Estimated by a model fitted to DFT

Pm-3m FeNi3(111) on a R-3m Ca2PI(0001) substrate; ML-predicted r²SCAN+rVV10 (remark: this method failed a lab check: work of separation); W_sep: 0.5 J/m2
I4/mcm V5Si3(101) on an I4/mcm W5Si3(101) substrate; ML-predicted r²SCAN+rVV10; W_sep: 5 J/m2
Pm-3m MgPd(110) on a Fd-3m LuRh2(100) substrate; ML-predicted r²SCAN+rVV10; W_sep: 2.9 J/m2
P6/mmm AlB2(0001) on an I4/mmm In(110) substrate; ML-predicted r²SCAN+rVV10; W_sep: 1.3 J/m2